Properties predicted by machine learning for real and hypothetical materials (not calculations):

Within ML-DFT (r2SCAN), Nb8Ge8MoW3 (P6mm, No. 183) is found to have a G of 100 GPa.